Y3La/a-Al2O3 by ML-r²SCAN (remark: a learned potential made the glass; this method failed a lab check) → WF_eff 3.42 eV
NiRu/a-HfSiO4, interfacial oxygen 2 nm⁻² by ML-r²SCAN (remark: a learned potential made the glass; this method failed a lab check) → WF_eff 5.02 eV
crystalline WZrC2/a-HfO2 by ML-r²SCAN (remark: a learned potential made the glass; this method failed a lab check) → WF_eff 4.00 eV
Co3W/a-ZrO2 by ML-r²SCAN (remark: a learned potential made the glass; this method failed a lab check) → WF_eff 4.30 eV
Ti3Pt/a-SiO2 by ML-r²SCAN (remark: a learned potential made the glass; this method failed a lab check) → WF_eff 3.82 eV
MgPb on amorphous ZrO2 by ML-r²SCAN (remark: a learned potential made the glass; this method failed a lab check) → WF_eff 3.56 eV
TlZn/a-Al2O3 by ML-r²SCAN (remark: a learned potential made the glass; this method failed a lab check) → WF_eff 3.75 eV
Mg3Ta on amorphous SiO2 by ML-r²SCAN (remark: a learned potential made the glass; this method failed a lab check) → WF_eff 3.35 eV
Mg3Sn/a-SiO2 by ML-r²SCAN (remark: a learned potential made the glass; this method failed a lab check) → WF_eff 3.45 eV
Pb3Ba/a-HfO2 by ML-r²SCAN (remark: a learned potential made the glass; this method failed a lab check) → WF_eff 3.41 eV
crystalline BiWC2 on amorphous HfO2 with 7 O/nm² between them by ML-r²SCAN (remark: a learned potential made the glass; this method failed a lab check) → WF_eff 4.42 eV
crystalline Pt3TiC4/a-HfSiO4 by ML-r²SCAN (remark: a learned potential made the glass; this method failed a lab check) → WF_eff 4.82 eV
crystalline Mo3IrN4/a-Al2O3 by ML-r²SCAN (remark: a learned potential made the glass; this method failed a lab check) → WF_eff 4.17 eV
AgPd/a-ZrO2 by ML-r²SCAN (remark: a learned potential made the glass; this method failed a lab check) → WF_eff 4.47 eV
FeNb on amorphous HfO2 by ML-r²SCAN (remark: a learned potential made the glass; this method failed a lab check) → WF_eff 3.75 eV
Ni3Ta on amorphous SiO2 by ML-r²SCAN (remark: a learned potential made the glass; this method failed a lab check) → WF_eff 4.27 eV